HfO16SiSn3Ti3 [#164] | ML-r2SCAN+U | hole mass 2.5 m_e